Estimates, from a fitted model

For each compound: ML-estimated enthalpy of formation from the elements [eV/atom]; ML-estimated volume per atom [Å³]; ML-estimated bulk modulus [GPa]; ML-estimated Young's modulus [GPa]; ML-estimated polycrystalline shear modulus [gigapascals]
CsYb2O5 is -2.70 15.74 80 94 35.9
monoclinic Sn(FeS2)2 (P2_1/c, no. 14) is -0.51 19.51 54 71 27.4
HfSb is -0.73 23.3 100 141 55
Tl2GeS4Fe is -0.52 24.4 33 34.1 13.1
K3NaPr3NdF16 is -3.96 14.96 63 71 27.9
YbSn2 is -0.61 26.5 53 76 29.6
cubic Y0.25Al0.75H1.9 (Fm-3m, no. 225) is -0.20 10.53 43 75 30.8
tellurium monoxide is -0.81 18.92 34 58 24.0
Ge2Bi2Mo2H4O15 is -1.59 12.60 44 62 24.1
As0.88Yb0.12 is -0.32 22.2 50 64 25.4
Ce0.54Pr0.46O1.875 is -3.71 13.99 180 202 76
KAg9Te5 is -0.23 24.9 44 31.8 11.9
ScSBr is -2.12 25.3 26 44.8 17.9
Cs3Ag20Te13 is -0.31 27.0 36 30.5 11.4
K2Si2CO7 is -2.58 13.82 51 72 29.7
CdPt is -0.38 16.60 150 133 48.7
H0.5PC0.8O1.2 is -0.85 13.96 14 21.5 8.7
cubic LiTi (Fd-3m, no. 227) is 0.08 18.65 41 42.4 17.6
HoAlNi2 is -0.55 16.04 110 128 47.5
Ag3SbO4 is -0.80 14.04 90 51 18.8
AgNI2 is 0.15 30.1 16 16.7 6.2
MgTeO4 is -1.88 10.98 150 222 89
Zr0.99Ge0.04Se2 is -1.48 25.0 36 56 23.0
Cu3Sn4 is -0.06 19.66 79 91 32.4